Within ML-r²SCAN, Sr$_{12}$Mg$_{4}$OTe$_{15}$ in I$\bar{4}$3m is found to have a heat of formation of -1.81 eV/atom.